Output of a DFT surrogate for real and hypothetical materials:

Q: What does ML-r2SCAN+rVV10 give for Lu(0001) on Fe2O3(0001) (remark: this method failed a lab check)?
A: The work of separation is 5.05 J/m².

Task: estimate the ML-r2SCAN+rVV10 result for Ag2F(10-10) on ZnSe(100) (remark: this method failed a lab check).
Answer: work of separation 1.16 J/m²

Q: What does ML-r2SCAN+rVV10 give for Al(100) on Sc2C(01-11) (remark: this method failed a lab check)?
A: The work of separation is 2.30 J/m².

Task: estimate the ML-r2SCAN+rVV10 result for InGaAs2(100) [zincblende (110)] on PbS(100) (remark: this method failed a lab check).
Answer: work of separation 0.52 J/m²

Q: What does ML-r2SCAN+rVV10 give for Sn(110) on Sr3SiO5(101) (remark: this method failed a lab check)?
A: The work of separation is 0.97 J/m².

Task: estimate the ML-r2SCAN+rVV10 result for YSF(10-10) on BaF2(111), coincidence cell 2 (remark: this method failed a lab check).
Answer: work of separation 0.79 J/m²

Q: What does ML-r2SCAN+rVV10 give for Cu(100) on Ca3AsN(110) (remark: this method failed a lab check)?
A: The work of separation is 1.28 J/m².

Task: estimate the ML-r2SCAN+rVV10 result for Ca2ZnN2(001) on ScTaO4(010) (remark: this method failed a lab check).
Answer: work of separation 1.25 J/m²

Task: estimate the ML-r2SCAN+rVV10 result for HfSe3(001) on CsHgF3(110) (remark: this method failed a lab check).
Answer: work of separation 0.30 J/m²

Task: estimate the ML-r2SCAN+rVV10 result for ZnSiN2(100) on PbS(110) (remark: this method failed a lab check).
Answer: work of separation 1.04 J/m²

Task: estimate the ML-r2SCAN+rVV10 result for TaNi2(110) on K2Te(111) (remark: this method failed a lab check).
Answer: work of separation 0.74 J/m²

Task: estimate the ML-r2SCAN+rVV10 result for P42/m PdS(110) on I4/m Ga2Te5(121) (remark: this method failed a lab check).
Answer: work of separation 0.75 J/m²

Task: estimate the ML-r2SCAN+rVV10 result for R-3m TlSbTe2(0001) on Pm-3m ZrRu(111) (remark: this method failed a lab check).
Answer: work of separation 2.47 J/m²

Q: What does ML-r2SCAN+rVV10 give for Pm-3m Ti3AlC(100) on P213 FeSi(100) (remark: this method failed a lab check)?
A: The work of separation is 4.44 J/m².

Q: What does ML-r2SCAN+rVV10 give for CdF2(111) on Zn2V2O7(021) (remark: this method failed a lab check)?
A: The work of separation is 0.96 J/m².

Q: What does ML-r2SCAN+rVV10 give for P4/nmm BiOBr(001) on P21/c ZrO2(111) (remark: this method failed a lab check)?
A: The work of separation is 0.35 J/m².

Q: What does ML-r2SCAN+rVV10 give for GaP(110) on MoB2(10-14) (remark: this method failed a lab check)?
A: The work of separation is 1.80 J/m².

Q: What does ML-r2SCAN+rVV10 give for MgO(100) on CdTe(110) (remark: this method failed a lab check)?
A: The work of separation is 0.26 J/m².

Task: estimate the ML-r2SCAN+rVV10 result for Bi2O2Se(112) on As2S3(010) (remark: this method failed a lab check).
Answer: work of separation 0.35 J/m²

Q: What does ML-r2SCAN+rVV10 give for P-3m1 La2O3(01-11) on Cmcm LaRh(001), fit 4 (remark: this method failed a lab check)?
A: The work of separation is 1.42 J/m².

Q: What does ML-r2SCAN+rVV10 give for TaSi2(10-10) on SnO2(110) (remark: this method failed a lab check)?
A: The work of separation is 2.33 J/m².

Task: estimate the ML-r2SCAN+rVV10 result for Pm-3m YZn(110) on Pcca BiGaO3(100) (remark: this method failed a lab check).
Answer: work of separation 2.90 J/m²

Task: estimate the ML-r2SCAN+rVV10 result for PbI2(0001) [4H polytype] on SrHfO3(010) (remark: this method failed a lab check).
Answer: work of separation 0.32 J/m²

Q: What does ML-r2SCAN+rVV10 give for NiTe2(0001) on RbLuSe2(11-20), coincidence cell 2 (remark: this method failed a lab check)?
A: The work of separation is 0.36 J/m².

Task: estimate the ML-r2SCAN+rVV10 result for In(110) on Mo(100), coincidence cell 2 (remark: this method failed a lab check).
Answer: work of separation 3.15 J/m²

Task: estimate the ML-r2SCAN+rVV10 result for ZrS3(001) on Li2PdO2(001), coincidence cell 2 (remark: this method failed a lab check).
Answer: work of separation 0.43 J/m²

Q: What does ML-r2SCAN+rVV10 give for Mg3BN3(10-12) on ScCl3(0001) (remark: this method failed a lab check)?
A: The work of separation is 0.50 J/m².

Q: What does ML-r2SCAN+rVV10 give for SrNb4O6(001) on cubic GeTe(111) (remark: this method failed a lab check)?
A: The work of separation is 0.86 J/m².

Task: estimate the ML-r2SCAN+rVV10 result for hexagonal CdS(11-20) on As2Se5(100) [Pnma] (remark: this method failed a lab check).
Answer: work of separation 0.22 J/m²

Q: What does ML-r2SCAN+rVV10 give for NiSb(10-10) on SnSe(010) [Cmcm] (remark: this method failed a lab check)?
A: The work of separation is 0.46 J/m².

Q: What does ML-r2SCAN+rVV10 give for Ru2Si(010) on TiGa3(101) (remark: this method failed a lab check)?
A: The work of separation is 3.95 J/m².

Q: What does ML-r2SCAN+rVV10 give for Cmcm Nb2B3(111) on Pm-3m MgAg(100) (remark: this method failed a lab check)?
A: The work of separation is 2.45 J/m².